Estimates from a network trained on simulations for real and hypothetical materials.

compound, symmetry, functional, remark, result
NiRh3Gd, "Pm-3m, no. 221", ML-r2SCAN meta-GGA, -, rigidity modulus 67 GPa
Tl11MgCs, "C2/m, no. 12", ML-r²SCAN+rVV10, -, rigidity modulus 6.3 GPa
"a-Al2O3–La2O3–ZrO2 (56.9 mol% Al2O3, 26.6 mol% La2O3, 16.5 mol% ZrO2)", -, ML-r2SCAN meta-GGA, a learned potential made the glass, low-frequency dielectric constant 14.8
ScIr2/SiGe(110) stack, -, ML-r²SCAN with HSE06 band edges, this method failed a lab check, barrier height Φ_Bn 0.65 eV
ScMg3N3, "P4/mmm, no. 123", ML-r2SCAN meta-GGA, -, predicted band gap 0.36 eV
HfZrCaBaN4, "P4mm, no. 99", ML-HSE06 hybrid DFT, -, predicted band gap 1.97 eV
amorphous Y92Co8 oxide, -, ML-r²SCAN+rVV10, a learned potential made the glass, E-modulus 112 GPa
K/InGaP2(110) stack, -, ML-r2SCAN meta-GGA, -, interfacial energy γ -0.18 J m-2